crystal & space group & system & method & remark & result \\
\hline
NbC/β-Ga₂O₃(100) contact & - & - & ML-r2SCAN meta-GGA & - & interface energy 0.56 J/m² \\
NiIr2O6 & P42/mnm & neutral O vacancy, O-rich & ML-r2SCAN+U & - & defect formation energy 3.08 eV \\
amorphous Sr0.7Sm0.3O0.84N0.21 on Ge & - & - & ML-r2SCAN with hybrid band edges & a learned potential made the glass; this method failed a lab check; 4f levels left out & electron barrier 1.21 eV \\
tetragonal intermetallic NbNi₁₂Al₃ & #123 & - & ML-r2SCAN meta-GGA & - & bulk modulus 210 GPa \\